Machine-learning estimates, not calculations

| crystal | space group | system | functional | remark | result |
|---|---|---|---|---|---|
| α-Al2O3 | - | As at a site normally held by O and the Cl interstitial on neighbouring sites | ML-predicted HSE06 | shallow levels aren't counted | (+2/+1) level measured from the valence band maximum 2.4 eV |
| wurtzite GaN | P63mc | N at an interstitial site and the Nb-on-Ga substitution side by side | estimated HSE06 | shallow levels aren't counted | distance of the 0/-1 level below the conduction band 0.08 eV |
| monoclinic ZrO2 | P21/c | vacant oxygen site beside an oxygen vacancy | ML-predicted HSE06 | - | pair binding energy (v_O(0) + v_O(+1) → v_O–v_O(+1)) 0.2 eV |
| 4H-SiC | - | Bi atom occupying a C site paired with N replacing a Si atom | ML-predicted HSE06 | - | binding energy (positive if they attract) (Bi_C(-1) + N_Si(0) → Bi_C–N_Si(-1)) 2.49 eV |
| GaAs | F-43m | migration of interstitial Ag, zinc-blende, charge +2 | ML-predicted HSE06 | - | migration barrier 0.51 eV |
| rock-salt MgO | - | substitutional Cd on the Mg site next to a single H interstitial | ML-predicted HSE06 | - | binding energy evaluated at the conduction band's bottom 0.24 eV |
| rutile SnO2 | P42/mnm | lithium atom occupying a tin site paired with a lithium interstitial | ML-estimated HSE06 | - | energy lowering upon pairing, Li_Sn(-2) + Li_i(+1) → Li_Sn–Li_i(-1) 1.83 eV |
| cubic BN | - | 1NN complex of Si at a site normally held by N with one Ti atom in place of a host B atom | ML-estimated HSE06 | shallow levels aren't counted | +2/+1 charge-state transition energy above the VBM 0.91 eV |
| alpha-quartz SiO2 | P3221 | substitutional Sc on the Si sublattice paired with a vacancy on the Si site | ML-predicted HSE06 | - | energy lowering upon pairing, Sc_Si(+1) + v_Si(0) → Sc_Si–v_Si(+1) 3.63 eV |
| diamond | - | substitutional Mo on the C sublattice diffusing with a C vacancy in the -1 charge state | ML-r2SCAN | - | migration energy 8.38 eV |
| HfO2 | Pca21 | nitrogen hopping via vacancies, polar orthorhombic, on O's site, paired with a vacancy of O, charge +1 | surrogate r2SCAN | - | kinetic barrier to long-range diffusion 1.24 eV |
| A-La2O3 | - | 1NN complex of the N_O substitutional defect with Ge on the La sublattice | ML-estimated HSE06 | - | binding energy (positive if they attract) (Ge_La(+1) + N_O(+3) → Ge_La–N_O(+4)) 1.16 eV |